These calculated values have been blurred a little, so none is exact

Within approximate DFT-HSE06, a Mg–F defect pair (Mg_Hf–Fᵢ) in monoclinic hafnia (remark: Mg_Hf–F_i(-1) can rearrange into a lower defect; Mg_Hf–F_i can rearrange into a lower defect; the host may rearrange around F_i(0); F_i can rearrange into a lower defect) is found to have an E_b for neutral pair from neutral constituents (> 0 is attractive) of 0.33 eV.